Rough figures, taken from calculations and perturbed at random

Formula & System & Functional & Remark & Binding energy E$_b$ for Zn$_\text{Si}^{2-}$ + Si$_\text{i}^{2+}$ ⇌ (Zn$_\text{Si}$-Si$_\text{i}$)$^{0}$ (> 0 is attractive) [eV] \\
\hline
silicon & defect pair of substitutional Zn and a Si self-interstitial & approximate HSE06 & Zn_Si–Si_i(0) has rearranged away from the named sites & 3.93 \\